These calculated values have been blurred a little, so none is exact.

For a tetragonal Bi₂OS₂ (001)/cubic SrF₂ (110) junction, we find the approximate r2SCAN+rVV10 with HSE06 band edges valence offset (film less substrate) to be 4.06 eV.
Our approximate r2SCAN+rVV10 with HSE06 band edges estimate of the valence offset (film less substrate) for P-4m2 HgCdTe2(001) [zincblende (100)] on I-42m Cu2CdSnTe4(001) is 0.43 eV.
The value we adopt for the approximate r2SCAN+rVV10 with HSE06 band edges valence offset (film less substrate) of a cubic InSb (100)/orthorhombic Te₂SO₇ (010) junction is 2.33 eV.
Approximate r2SCAN+rVV10 with HSE06 band edges valence offset (film less substrate) for a tetragonal SrWO₄ (001)/cubic FeS₂ (100) junction: -2.7 eV.
For F-43m AlP(111)A on P63/m Si3N4(0001), we find the approximate r2SCAN+rVV10 with HSE06 band edges valence offset (film less substrate) to be about -0.4 eV.
Approximate r2SCAN+rVV10 with HSE06 band edges | a cubic CeO₂ (110)/tetragonal AlGaAs₂ (100) [zincblende (110)] junction | valence offset (film less substrate) | -2.57 eV
Modelling a tetragonal AlInP₂ (112) [zincblende (110)]/zircon-type HfSiO₄ (101) junction with approximate r2SCAN+rVV10 with HSE06 band edges, one finds that the valence offset (film less substrate) is about 2.75 eV.
If approximate r2SCAN+rVV10 with HSE06 band edges is used for a rhombohedral CaCN₂ (01-12)/trigonal CaMg₂Sb₂ (10-11) junction, the resulting valence offset (film less substrate) is about -2.61 eV.
For the valence offset (film less substrate) of a monoclinic ZrSe₃ (001)/t-ZrO₂ (001) junction, approximate r2SCAN+rVV10 with HSE06 band edges yields 2.8 eV.
Within approximate r2SCAN+rVV10 with HSE06 band edges, the valence offset (film less substrate) for a rhombohedral CdCN₂ (01-12)/spinel MgSc₂S₄ (100) junction comes to 0.55 eV.
